ML-G0W0 with spin-orbit coupling gives Y2VO8As in I-4m2, no. 119 an estimated Eg of 5.88 eV.